Neural-network predictions for known or invented materials (not simulated directly)

ML-r²SCAN gives SrTiIrO5 (I41/a) (remark: without LO-TO splitting) a maximum zone-center phonon frequency (no LO-TO splitting) of 791 cm⁻¹.

ML-r²SCANh predicts that PtSi2O6 (P-3) (remark: without LO-TO splitting) has a maximum zone-center phonon frequency (no LO-TO splitting) of 1015 cm⁻¹.

ML-r²SCAN predicts that AgAlIrO6 (P-31c) (remark: without LO-TO splitting) has a maximum zone-center phonon frequency (no LO-TO splitting) of 695 cm⁻¹.

ML-r²SCAN predicts that Cu2InAlSe2S2 (C2) (remark: without LO-TO splitting) has a maximum zone-center phonon frequency (no LO-TO splitting) of 407 cm⁻¹.

ML-r²SCAN predicts that KInLaBiO5 (Cmcm) (remark: without LO-TO splitting) has a maximum zone-center phonon frequency (no LO-TO splitting) of 618 cm⁻¹.

ML-HSE gives Y5As2O10Br (C2/m) (remark: without LO-TO splitting) a maximum zone-center phonon frequency (no LO-TO splitting) of 801 cm⁻¹.

ML-r²SCAN+rVV10 predicts that Li2Te (P6_3/mmc) (remark: without LO-TO splitting) has a maximum zone-center phonon frequency (no LO-TO splitting) of 373 cm⁻¹.

ML-r²SCAN+rVV10 gives Cs2GePdCl6 (P2/c) (remark: without LO-TO splitting) a maximum zone-center phonon frequency (no LO-TO splitting) of 343 cm⁻¹.

ML-r²SCAN+U gives LaNdFe14O24 (Cmcm) (remark: without LO-TO splitting) a maximum zone-center phonon frequency (no LO-TO splitting) of 721 cm⁻¹.

ML-r²SCANh gives Sr5Ta2O10 (Cmc21) (remark: without LO-TO splitting) a maximum zone-center phonon frequency (no LO-TO splitting) of 842 cm⁻¹.

ML-r²SCAN predicts that MnGe23O48 (C2) (remark: without LO-TO splitting) has a maximum zone-center phonon frequency (no LO-TO splitting) of 991 cm⁻¹.

ML-r²SCAN predicts that Sr3NbC3 (Cmcm) (remark: without LO-TO splitting) has a maximum zone-center phonon frequency (no LO-TO splitting) of 951 cm⁻¹.

ML-r²SCAN+U predicts that BaNi3FeO8 (C2/m) (remark: without LO-TO splitting) has a maximum zone-center phonon frequency (no LO-TO splitting) of 632 cm⁻¹.

ML-r²SCAN+U predicts that Fr4Al2ZnCoF14 (P2_12_12_1) (remark: without LO-TO splitting) has a maximum zone-center phonon frequency (no LO-TO splitting) of 652 cm⁻¹.

ML-r²SCAN predicts that NaLuF4 (I4_1/a) (remark: without LO-TO splitting) has a maximum zone-center phonon frequency (no LO-TO splitting) of 456 cm⁻¹.

ML-r²SCAN+rVV10 gives GeAs4S8 (F-43m) (remark: without LO-TO splitting) a maximum zone-center phonon frequency (no LO-TO splitting) of 381 cm⁻¹.